formula & symmetry & functional & electron band mass [mₑ] \\
\hline
Cu$_{2}$MgTeO$_{6}$ & C2/c & ML-r2SCAN meta-GGA & 9.0 \\
PuNb2O8 & C2/m & ML-r2SCAN meta-GGA & 11.6 \\
lithium magnesium indium sulfide (LiMg$_{2}$InS$_{4}$) & Pmn2$_{1}$ & ML-r²SCAN, without spin-orbit coupling, over all directions & 0.33 \\
Ga$_{4}$AsP$_{3}$ & P$\bar{4}$3m & ML-r²SCAN+rVV10 & 0.29 \\